Approximate values: calculated results with some random noise added.

We report the approximate HSE06 hybrid DFT binding energy (positive if they attract) (C_N(-1) + Ti_Si(0) → C_N–Ti_Si(-1)) for the C(N)–Ti(Si) complex in β-silicon nitride as about 0.29 eV.
Result for C on Ge's site next to N on Ge's site in diamond-cubic Ge (Fd-3m), approximate HSE06 hybrid DFT level, binding energy (positive if they attract) (Fermi level at mid-gap): 0.78 eV.
The predicted binding energy (positive if they attract) (Be_Ga(-1) + Mg_Ga(-1) → Be_Ga–Mg_Ga(-2)) for Be on Ga's site next to Mg on Ga's site in zinc-blende GaAs (F-43m), using approximate HSE06 hybrid DFT, is about -0.7 eV.
For the binding energy (positive if they attract) (Sc_Al(0) + v_N(-2) → Sc_Al–v_N(-2)) of the Sc(Al)–V(N) complex in wurtzite aluminum nitride (P63mc), approximate PBE0 yields about 1.67 eV.
Density functional theory with approximate HSE06 hybrid DFT puts the binding energy (positive if they attract) (Fermi level at the conduction band's bottom) for the H(i)–H(i) complex in c-silicon at 1.05 eV.
The approximate PBE0 data give the binding energy (positive if they attract) (Mg_Si(-1) + N_O(0) → Mg_Si–N_O(-1)) for the Mg(Si)–N(O) complex in alpha-quartz silica (remark: Mg_Si–N_O can rearrange into a lower defect) as 1.93 eV.
With approximate HSE06 hybrid DFT, the binding energy (positive if they attract) (Fermi level at the valence band's top) for the Li(Zn)–Li(i) complex in zincite (zinc oxide) (remark: a level of Li_Zn(0) may be missing; Li_Zn probably holds its hole too weakly here) is 0.9 eV.
The value we adopt for the approximate HSE06 hybrid DFT binding energy (positive if they attract) (Fermi level at the conduction band's bottom) of B on Si's site next to Pt on Si's site in diamond cubic Si (Fd-3m) is about 0.19 eV.
Based on approximate HSE06 hybrid DFT, the binding energy (positive if they attract) (Fermi level at the valence band's top) for the Be(B)–V(N) complex in hexagonal boron nitride is estimated at about 2.2 eV.
In the approximate r2SCAN meta-GGA description of the C(N)–Sn(Ga) complex in wurtzite gallium nitride (P63mc), the binding energy (positive if they attract) (C_N(-1) + Sn_Ga(+1) → C_N–Sn_Ga(0)) is 1.0 eV.
Next is F on O's site next to Si on Hf's site in monoclinic HfO2 (P21/c), where approximate HSE06 hybrid DFT puts the binding energy (positive if they attract) (Fermi level at mid-gap) at about 0.23 eV.
At the approximate PBE0 level, the binding energy (positive if they attract) (Y_Hf(+1) + Y_Zr(+1) → Y_Hf–Y_Zr(+2)) for Y on Hf's site next to Y on Zr's site in HfZrO4 (Pc, an ordered alloy) (remark: the host may rearrange around Y_Hf–Y_Zr(+2); the host may rearrange around Y_Hf(+1); the host may rearrange around Y_Zr(+1)) is 0.8 eV.
In the approximate r2SCAN meta-GGA description of the V(Zn)–V(Zn) complex in zinc-blende ZnS (F-43m) (remark: v_Zn–v_Zn(+1) can rearrange into a lower defect; the host may rearrange around v_Zn–v_Zn(+1); v_Zn–v_Zn can rearrange into a lower defect; the host may rearrange around v_Zn(+1)), the binding energy (positive if they attract) (v_Zn(0) + v_Zn(+1) → v_Zn–v_Zn(+1)) is 1.14 eV.
